Approximate values: calculated results with some random noise added.

Result for S substituting for Ge in plane 3 (site 3, 3 Ge and 1 Si neighbors) at the a-Ti0.33(Si,Ge)0.67/Si0.5Ge0.5 interface, sample 4, approximate r2SCAN (VASP, relaxed) level, shift of the electron barrier: -0.23 eV.
Using approximate r2SCAN (VASP, relaxed, k points: 4), we find that the shift of the electron barrier for substitutional P on Si site 4 (1 Ti and 4 Si neighbors) in layer 2 of the a-Ti0.33Si0.67/Si interface (sample 2) is -0.03 eV.
Entry for the C-doped a-Ti0.62Si0.38/Si contact (sample 1, dopant on Si site 7 in the film, coordination 7 Ti + 2 Si): approximate HSE06 + SOC shift of the electron barrier = -0.14 eV.
If approximate r2SCAN (VASP, relaxed, spin orbit: False) is used for sample 2 of the contact of amorphous Zr0.50Si0.50 on silicon with Si replaced by Sb at plane 5, site 4 (4 Si neighbours), the resulting shift of the electron barrier is about -0.56 eV.
With approximate r2SCAN (VASP, relaxed, spin orbit: False), the shift of the electron barrier for the Sn-doped a-Ti0.50Si0.50/Si contact (sample 17, dopant on Si site 11 in the film, coordination 7 Ti + 2 Si) is -0.04 eV.
